crystal & space group & system & theory & remark & E(0/-1) - E$_{VBM}$ [eV] \\
\hline
thorium oxyselenide & P4/nmm, no. 129 & manganese-on-thorium substitution & ML-r2SCAN with HSE06 band edges & further charges may be stable & 0.11 \\